These calculated values have been blurred a little, so none is exact.

System: N<sub>O</sub>–Cl<sub>O</sub> in alpha-alumina (R-3c, no. 167) (remark: the host may rearrange around Cl_O–N_O(-2); at or just beyond a band edge in HSE06); functional: approximate DFT-HSE06; transition level above valence band (0/-2): about 8.1 eV.
Turning to Hf on La's site next to interstitial H in hexagonal La2O3 (P-3m1) (remark: a level of Hf_La–H_i(-1) may be missing; a level of Hf_La–H_i(-2) may be missing), the approximate DFT-HSE06 transition level above valence band (-1/-2) amounts to 5.2 eV.
This section concerns Mg<sub>Si</sub>–C<sub>N</sub> in beta-silicon nitride (remark: C_N–Mg_Si can rearrange into a lower defect), whose transition level above valence band (-1/-2) in approximate PBE0 is 2.9 eV.
Density functional theory with approximate DFT-r2SCAN puts the transition level above valence band (+2/+1) for Si<sub>Hf</sub>–Al<sub>Si</sub> in hafnium silicate (HfSiO<sub>4</sub>) (I4<sub>1</sub>/amd, no. 141) (remark: Al_Si–Si_Hf(+1) can rearrange into a lower defect; Al_Si–Si_Hf can rearrange into a lower defect; the host may rearrange around Al_Si–Si_Hf(+1); the host may rearrange around Al_Si–Si_Hf(+2)) at -0.28 eV.
The predicted transition level above valence band (0/-1) for Zn<sub>Al</sub>–Y<sub>Al</sub> in α-alumina, using approximate DFT-HSE06, is about 1.2 eV.
With approximate DFT-r2SCAN, the transition level above valence band (0/-1) for C<sub>Si</sub>–Al<sub>Si</sub> in alpha-quartz silica is 0.9 eV.
Within approximate PBE0, the transition level above valence band (0/-1) for Hf<sub>Al</sub>–C<sub>N</sub> in wurtzite aluminum nitride comes to about 5.91 eV.
